Estimates for ideal, clean interfaces

Calculations on LaCuOS(102) [P4/nmm] on NaLuS$_{2}$(10$\bar{1}$4) [R$\bar{3}$m] with ML-r²SCAN+rVV10 yield a work of interfacial separation of 1.09 J m-2. With ML-r²SCAN+rVV10, we obtain for TiN(100) [Fm$\bar{3}$m] on InN(11$\bar{2}$0) [P6$_{3}$mc] (remark: this method failed a lab check: work of separation) a work of interfacial separation of 2.04 J m-2. With ML-r²SCAN+rVV10, we obtain for I4/mmm Mn2Au(110) on R-3c AlF3(0001) (remark: this method failed a lab check: work of separation) a work of interfacial separation of 0.74 J m-2. Calculations on AlPO$_{4}$(10$\bar{1}$2) with a Ti(0001) overlayer with ML-r²SCAN+rVV10 (remark: this method failed a lab check: a work of adhesion's change between two substrates) yield a work of separation (WoS) of 2.38 J m-2. Calculations on C(0001) [P6$_{3}$/mmc] on BaSnO$_{3}$(100) [Pm$\bar{3}$m] with ML-r²SCAN+rVV10 (remark: this method failed a lab check: work of separation) yield a work of interfacial separation of 0.47 J m-2. With ML-r²SCAN+rVV10, we obtain for VH$_{2}$(111) [Fm$\bar{3}$m] on AuZn(111) [Pm$\bar{3}$m] a work of interfacial separation of 1.71 J m-2. Calculations on R-3m Ba3Nb2O8(0001) on Fm-3m Li2Te(111) with ML-r²SCAN+rVV10 yield a work of interfacial separation of 0.72 J m-2. With ML-r²SCAN+rVV10, we obtain for Hf$_{5}$Te$_{4}$(110) [I4/m] on InSb(110) [F$\bar{4}$3m] (remark: this method failed a lab check: work of separation) a work of interfacial separation of 0.57 J m-2. With ML-r²SCAN+rVV10, we obtain for PbS(100) [Fm$\bar{3}$m] on PtS$_{2}$(0001) [P$\bar{3}$m1] a work of interfacial separation of 0.38 J m-2. Calculations on Cu$_{3}$Al(001) [Pmmn] on Zr$_{3}$O(0001) [R$\bar{3}$c] with ML-r²SCAN+rVV10 yield a work of interfacial separation of 3.68 J m-2. Calculations on Pmmn Ag3Sn(001) on Pnma SrCaSi(100) with ML-r²SCAN+rVV10 (remark: this method failed a lab check: work of separation) yield a work of interfacial separation of 1.33 J m-2. With ML-r²SCAN+rVV10, we obtain for Ti$_{2}$AlN(0001) [P6$_{3}$/mmc] on BaTiO$_{3}$(11$\bar{2}$0) [R3m] (remark: this method failed a lab check: work of separation) a work of interfacial separation of 2.57 J m-2.